Estimates, from a fitted model

For each compound: ML-estimated band gap [electronvolts]; ML-estimated bulk modulus [GPa]
YNd2Cr2CoS9 0.78, 83
Si2TeS3 2.77, 15.4
LiZn0.95Ba0.05P 1.98, 61
SnAs2O9 3.93, 32.8
Li3S0.5Se0.5H 4.28, 39.6
Cr(NSrO)2 1.24, 93
Na2SiSe3 2.84, 23.5
TeCl2 [Pnma] 2.42, 15.3
P2Te0.9Se0.1 1.11, 28.5
Cd3Te2Br2 2.40, 23.7
Cd3Ge0.74Cr2.26Se8 [Pnma] 1.12, 49.0
Sb0.2B0.8 2.32, 139
Cu1.95ZnSn0.0925Sb0.2775Si0.64Te4 [Pmn21] 1.03, 49.6
Tm2Se0.26Te2.74 1.00, 44.9
Sr3Ag2Ge2Se8 1.93, 41.9
SiNF 6.93, 69